Estimates, from a fitted model

Columns: ML-estimated thermal expansion coefficient [10⁻⁶ K⁻¹]; ML-estimated Debye temperature [K]; ML-estimated melting point [K]; ML-estimated thermal conductivity [W/(m K)]; ML-estimated bulk modulus K [GPa]
tristrontium dinitride (Sr3N2), 15.6 292 1527 2.41 61
MnRuS4 (I41md), 9.3 425 1340 6.2 112
Eu2Mg3Ge3O12 (Ia-3d), 6.6 479 1804 4.64 132
Ni0.29Zn0.71O, 11.9 502 1862 7.7 171
Ir0.7Rh0.3, 7.1 437 2388 141 324
trimercury dinitride (Hg3N2) (Ia-3), 18.2 146 769 2.41 71
Al6As, 15.1 412 908 32.5 75
Sn3W3O13, 9.7 303 1159 2.39 65
MnCoNiCr, 15.1 456 1517 25.3 138
CaTiGeTe5, 18.3 179 1097 0.70 30.4
K0.97Na0.03MnO4, 40.8 240 656 1.94 19.5
La2Ni0.9Rh0.1O4.15, 12.3 376 2104 2.47 132
BaCu2B2O6, 9.9 325 1426 3.74 55
Sc0.93Yb0.07BO3, 3.8 665 1958 14.3 168
Ho5Bi2S2ClO16, 10.2 333 1650 1.29 111
LuN0.98O0.02, 8.5 474 3241 11.9 204